Estimates from a network trained on simulations for materials that may not exist:

Calculations on an ordered Sn₀.₇₅Ge₀.₂₅Pd₃(031) slab (Pnma) with ML-r2SCAN yield a work function of 4.70 eV.
Calculations on silver containing dissolved tin at 900 kelvin with ML-r2SCAN yield a Gibbs free energy of grain boundary segregation of -0.13 eV.
With ML-r2SCAN, we obtain for Y₂Rh₂Si (C2/c) a predicted energy gap of 0.00 eV.
Calculations on an interstitial Ca atom (Caᵢ) in Lu₂Si₂O₇ (P4₃2₁2) with an ML model of the study of a defect (r²SCAN, against HSE06's band edges) (remark: further charges may be stable) yield an E_form (mid-gap Fermi level, growth conditions favoring the defect) of 2.46 eV.
With ML-HSE06, we obtain for C₆H₅NO₇PbS (P1̄) a predicted energy gap of 3.62 eV.
With ML-r²SCAN on a learned potential's paths, we obtain for Sr hopping between interstitial positions in SrF₂ (Fm3̄m) (ion charge: 2, path: the easiest) a migration energy of 1.78 eV.
With ML-r²SCAN+rVV10, we obtain for single-layer PbI₂ on a 1T-TaSe₂ electrode an unrelaxed W_sep of 0.21 J/m².
With ML-r2SCAN, we obtain for CsHSe₂O₆F₂ (I4̄m2) a CBM effective mass of 0.74 mₑ.
With ML-r²SCAN with hybrid band edges, we obtain for InP covered by a-Zr₀.₆Al₀.₄O₁.₈ (remark: a learned potential made the glass; this method failed a lab check) a ΔEc (Zr₀.₆Al₀.₄O₁.₈ relative to InP) of 2.46 eV.
Calculations on a Li₂Cu₄TaVS₈(100) slab (P4̄2m) with ML-r2SCAN yield a surface formation energy of 0.45 J/m².
Calculations on CuPrAsS (R3m) with ML-GW (G0W0@HSE06) (remark: 4f levels left out) yield a predicted energy gap of 0.17 eV.
Calculations on a-As-Se-Ge (47 at.% Se and 6 at.% Ge, balance As) with ML-r²SCAN+D3 (remark: a learned potential made the glass) yield a predicted electronic gap not counting tail states of 1.61 eV.
Calculations on Li₂AgThCl₈ (P1̄) with ML-r²SCAN+rVV10 yield a hole effective mass mh* of 4.4 mₑ.
Calculations on an InPmF₄(102) slab (Pnma) with ML-r2SCAN yield a surface formation energy of 0.33 J/m².
Calculations on Ba₅As₂O₂ (Ima2) (at a temperature of 300 K) with ML-r²SCAN+rVV10 yield a lattice thermal conductivity κ_pure of isotopically pure material of 0.73 W/(m·K).
With ML-r²SCAN+rVV10 with HSE06 band edges, we obtain for single-layer SnS₂ on an Os (101̄0) electrode (remark: this method failed a lab check) an n-type barrier height of 0.84 eV.
With ML-HSE06, we obtain for Ho₄GaSbS₉ (Aea2) (remark: 4f levels left out) a predicted energy gap of 3.13 eV.
With ML-r²SCAN+rVV10, we obtain for a Mg₂CdCa₂Te₅(301̄) slab (C2) an ionization potential (IP) of 5.59 eV.
With ML-HSE06, we obtain for KAlO₂ (I4̄2d) a predicted energy gap of 5.92 eV.
Calculations on a-SbSe₃ with an ML model of a learned potential yield a volumetric mass density of 4.95 g cm⁻³.
Calculations on the (100) surface of C6H7FN2O3Pb (P21/c) (from the bulk band edges) with ML-HSE06 yield an ionization potential (IP) of 6.33 eV.
Calculations on N incorporated on the O sublattice (N(O)) in NaTcO₄ (I4₁/a) with ML-r²SCAN with HSE06 band edges (remark: further charges may be stable) yield an acceptor level (0/-1) above Ev of 2.79 eV.
Calculations on a ScPd₂Ga/InP (110) Schottky junction with ML-r2SCAN yield an energy per unit interface area of 0.25 J/m².
With ML-r2SCAN, we obtain for a TiH₂/BeTe (110) Schottky junction an energy per unit interface area of 1.01 J/m².
Calculations on crystalline Ti3Zn on amorphous Al2O3 with 2 O/nm² between them with ML-r2SCAN (remark: a learned potential made the glass; this method failed a lab check) yield an effective work function of the metal on the dielectric of 3.75 eV.
With ML-r²SCAN+rVV10, we obtain for Ge₁₅H₂₀Si₂O (Cc) a formation energy of 0.00 eV atom⁻¹.
With ML-r2SCAN, we obtain for MgInCo₄Os₂C₂ (P4/mmm) a predicted energy gap of 0.00 eV.
With ML-r²SCAN with HSE06 band edges, we obtain for S incorporated on the N sublattice (S(N)) in Sr₃P₆O₆N₈ (P3̄) (at the allowed chemical potentials that minimize its formation energy) (remark: further charges may be stable) a formation energy ΔEf with the Fermi level at the center of the bandgap of 2.99 eV.
With ML-r2SCAN, we obtain for NaAcTiO₄ (P4/nmm) (temperature: 300) an average LTC at 300 K excluding isotope scattering, from r2SCAN Boltzmann transport calculations of 2.85 W/(m·K).
With ML-r2SCAN, we obtain for a CrSi/Si (100) Schottky junction, with interfacial Ti an energy per unit interface area of 1.15 J/m².
Calculations on RbBF₄ (Pnma) with ML-HSE06 yield an optical permittivity ε_opt of 1.86.
Calculations on cobalt containing dissolved niobium at 500 kelvin with ML-r2SCAN yield a Gibbs free energy of grain boundary segregation of -0.55 eV.